Surrogate-model predictions

4H-carborundum, complex of a Se-on-C substitution and a Pd-on-Si substitution by ML-DFT-HSE06 (remark: shallow levels aren't counted) → double donor level (2+/+) above E_v 0.2 eV